Compound, Space group, Functional, Hole effective mass along c [m_e]
PuP2Se6, P42/m, ML-r²SCAN+rVV10, 1.5
GdAlSiO5, "Imm2, No. 44", ML-r2SCAN, 2.8
AcY3Co4Mo4S24, "Cc, No. 9", ML-r2SCAN, 4
InVRuO6, P42nm, ML-r²SCAN+U, 4